Wherever a method is named below, the value is a machine-learned estimate of what it would give, not a calculation or measurement. Some random noise has been added.

The estimated DFT (r2SCAN) segregation energy (negative when the best interface site is more stable than a site inside the semiconductor) for the HfC/SiGe(100) interface with aluminum at a site normally held by Si (remark: an idealized interface) is -1.0 eV.
Estimated segregation energy (dopant energy at the best interface site minus that inside the semiconductor) for boron occupying one Ge site at the boundary between Ge(100) and a film of Ta₅Si₃ (relaxed from COD 1528331) (remark: an idealized interface) (estimated DFT (r2SCAN)): -1.2 eV.
With the estimated DFT (r2SCAN) functional, the dopant segregation energy for magnesium at a site normally held by Si placed at the Pt₃In (relaxed from COD 9009698)-on-Si(100) interface (remark: an idealized interface) works out to -3.4 eV.
Method: estimated DFT (r2SCAN); property: segregation energy (minimum dopant energy over interface sites minus its energy within the semiconductor); structure: the Ta₂Si (CuAl2 type)/Si(100) interface with an interstitial sulfur atom (remark: an idealized interface); value: about -2.91 eV.
Q: What is the estimated DFT (r2SCAN) segregation energy (energy change on moving the dopant from inside the semiconductor to its most stable interface site) for the H_i defect placed at the Ti₃Rh₅ (relaxed from COD 1523696)-on-Si(110) interface (remark: an idealized interface)? A: about -1.7 eV.
For a single vanadium interstitial at the buried interface of a-Sc₀.₆La₀.₄O₁.₅-covered Si(100) (remark: an idealized interface; a learned potential made the glass), the interface segregation energy (lowest-energy interface site minus semiconductor bulk site) at the estimated DFT (r2SCAN) level of theory is -2.54 eV.
For the segregation energy of Y₅Sn₃ on Si(100) with the oxygen interstitial at the interface (remark: an idealized interface), estimated DFT (r2SCAN) yields -0.56 eV.
Note on hafnium at an interstitial site at the buried interface of a-Ti₀.₆Zn₀.₄O₁.₆-covered SiGe(100) (remark: an idealized interface; a learned potential made the glass): interface segregation energy (referenced to the dopant inside the semiconductor, negative if the best interface site attracts it) with estimated DFT (r2SCAN) is -5.3 eV.
The table lists the estimated DFT (r2SCAN) interfacial segregation energy (energy at the preferred interface site, taking the semiconductor interior as zero) for boron on a host lattice site in the interfacial region of TiAl₃/Si(111) (remark: an idealized interface) as -0.53 eV.
Estimated DFT (r2SCAN) predicts the bulk-to-interface segregation energy for the a-Ga₀.₉Al₀.₁O₁.₅/Si(100) interface with a single zirconium interstitial (remark: an idealized interface; a learned potential made the glass) to be about -2.3 eV.
Result for one nitrogen atom in an interstitial position at the buried interface of Y₂C-covered Si(100) (remark: an idealized interface), estimated DFT (r2SCAN) level, interface segregation energy: -3.5 eV.
For the interfacial dopant segregation energy for an interface between Ag₃Sb (relaxed from COD 1510041) and Si(111) containing substitutional phosphorus (remark: an idealized interface), the estimated DFT (r2SCAN) value is -1.01 eV.
If estimated DFT (r2SCAN) is used for the fluorine interstitial at the plane of contact between NiGa and Si(100) (remark: an idealized interface), the resulting minimum segregation energy (interface minus semiconductor interior, at the most favourable site) is about -1.7 eV.
According to estimated DFT (r2SCAN), the bulk-to-interface segregation energy for the LaNi₃ (relaxed from COD 1539220)/Si(111) heterointerface hosting interstitial molybdenum (remark: an idealized interface) equals -2.8 eV.
As for an extra gold atom between lattice sites at the junction of YGe (CrB type) and SiGe(110) (remark: an idealized interface), the dopant segregation energy with estimated DFT (r2SCAN) comes out at about -1.6 eV.
The estimated DFT (r2SCAN) data give the segregation energy (energy change on moving the dopant from inside the semiconductor to its most stable interface site) for the LaZn₅ (relaxed from COD 2233312)/Ge(100) interface with substitutional phosphorus on the Ge site (remark: an idealized interface) as about -1.65 eV.
As for phosphorus on the Si sublattice at the interface of Si(100) with an overlayer of Hf₃Si₂ (U3Si2 type) (remark: an idealized interface), the interfacial segregation energy (energy at the preferred interface site, taking the semiconductor interior as zero) with estimated DFT (r2SCAN) comes out at -1.2 eV.
With exchange and correlation described by estimated DFT (r2SCAN), the interface segregation energy (referenced to the dopant inside the semiconductor, negative if the best interface site attracts it) for antimony at a site normally held by Si placed at the Pt₂Ge-on-Si(111) interface (remark: an idealized interface) is about -1.2 eV.
